ML estimates:

ML-r²SCAN run on interface between PdZr and a-ZrO2 (remark: a learned potential made the glass; this method failed a lab check) finished: effective work function = 3.76 eV
ML-r²SCAN run on interface between crystalline PtRe and a-HfO2, interfacial oxygen 4.5 nm⁻² (remark: a learned potential made the glass; this method failed a lab check) finished: effective work function = 5.37 eV
ML-r²SCAN run on crystalline AuNb on amorphous SiO2 (remark: a learned potential made the glass; this method failed a lab check) finished: effective work function = 4.30 eV
ML-r²SCAN run on Ba3Au on amorphous HfO2 (remark: a learned potential made the glass; this method failed a lab check) finished: effective work function = 3.24 eV